Estimated by a model fitted to DFT

| Formula | Method | Work of separation [J/m²] |
|---|---|---|
| InP(100) (F4̄3m) on top of Ba₃In₂O₆(001) (I4/mmm) | ML-predicted r2SCAN+rVV10 | 0.95 |